# Properties predicted by machine learning for real and hypothetical materials (not first-principles results)

Calculations on C17H17SrO2 in P-1 with ML-r2SCAN+rVV10 shifted to the HSE06 gap yield an estimated blueshift of the absorption onset from the bandgap of 0.049 eV.
Calculations on K3PuNpPtO6 in P-1 with ML-r2SCAN+rVV10 shifted to the HSE06 gap yield an estimated blueshift of the absorption onset from the bandgap of 0.095 eV.
With ML-r2SCAN shifted to the HSE06 gap, we obtain for Sr₃OTe₂ in C2/c an estimated blueshift of the absorption onset from the bandgap of 0.194 eV.
With ML-r2SCAN+rVV10 shifted to the HSE06 gap, we obtain for B₂₈H₁₆N₄O₂S₂ in P1̄ an estimated blueshift of the absorption onset from the bandgap of 0.117 eV.
Calculations on FeO(PO4) in Cc with ML-r2SCAN+U shifted to the HSE06 gap yield an estimated blueshift of the absorption onset from the bandgap of 0.055 eV.
Calculations on Sr₅In₂P₄Pd₂O₂₂ in Pbam with ML-r2SCAN shifted to the HSE06 gap yield an estimated blueshift of the absorption onset from the bandgap of 0.258 eV.
Calculations on C₁₂H₁₈Ge₄NiO₃ in P1̄ with ML-r2SCAN+rVV10 shifted to the HSE06 gap yield an estimated blueshift of the absorption onset from the bandgap of 0.127 eV.
With ML-r2SCAN+U+rVV10 shifted to the HSE06 gap, we obtain for Tl2ZnSi4NiAg2O12 in P3 an estimated blueshift of the absorption onset from the bandgap of 0.368 eV.
Calculations on Rb₃Mn₃VCl₈F₃ in P1̄ with ML-r2SCAN+U shifted to the HSE06 gap yield an estimated blueshift of the absorption onset from the bandgap of 0.739 eV.
With ML-r2SCAN+U shifted to the HSE06 gap, we obtain for AgNiFeSnO₅ in Cmc2₁ an estimated blueshift of the absorption onset from the bandgap of 0.429 eV.
Calculations on SrMg₃SnN₄ in P4₂/m with ML-r2SCAN shifted to the HSE06 gap yield an estimated blueshift of the absorption onset from the bandgap of 0.073 eV.
Calculations on K₃Ba₃Te₂Se₄ in P2 with ML-r2SCAN+rVV10 shifted to the HSE06 gap yield an estimated blueshift of the absorption onset from the bandgap of 0.708 eV.
With ML-r2SCAN+rVV10 shifted to the HSE06 gap, we obtain for C12H12BClCdO8 in P4/n an estimated blueshift of the absorption onset from the bandgap of 0.084 eV.
With ML-r2SCAN+rVV10 shifted to the HSE06 gap, we obtain for Zn₂CdSe₃ in Pnma an estimated blueshift of the absorption onset from the bandgap of 0.077 eV.
With ML-r2SCAN+rVV10 shifted to the HSE06 gap, we obtain for C₄H₁₁Te₂O₆P in P2₁ an estimated blueshift of the absorption onset from the bandgap of 0.072 eV.
Calculations on PbAg(SO₄)₂ in Pm with ML-r2SCAN shifted to the HSE06 gap yield an estimated blueshift of the absorption onset from the bandgap of 0.094 eV.
Calculations on Rb₂B₂P₂O₉ in P2₁/c with ML-r2SCAN shifted to the HSE06 gap yield an estimated blueshift of the absorption onset from the bandgap of 1.030 eV.
With ML-r2SCAN shifted to the HSE06 gap, we obtain for MgAg2MnF6 in P21/c an estimated blueshift of the absorption onset from the bandgap of 1.084 eV.
Calculations on Sr₂AgBr₅ in P2₁/c with ML-r2SCAN+rVV10 shifted to the HSE06 gap yield an estimated blueshift of the absorption onset from the bandgap of 0.244 eV.
With ML-r2SCAN shifted to the HSE06 gap, we obtain for BeIn₂SiS₄ in P2/c an estimated blueshift of the absorption onset from the bandgap of 0.389 eV.
With ML-r2SCAN shifted to the HSE06 gap, we obtain for KRb₂F₃ in Cmc2₁ an estimated blueshift of the absorption onset from the bandgap of 0.127 eV.
With ML-r2SCAN shifted to the HSE06 gap, we obtain for Sr2Th2Al4InO13 in I-42m an estimated blueshift of the absorption onset from the bandgap of 0.273 eV.
Calculations on WMoTe₂Se₂ in P3̄m1 with ML-r2SCAN+rVV10 shifted to the HSE06 gap yield an estimated blueshift of the absorption onset from the bandgap of 0.565 eV.
Calculations on Na2AsTe3 in P21/c with ML-r2SCAN shifted to the HSE06 gap yield an estimated blueshift of the absorption onset from the bandgap of 0.140 eV.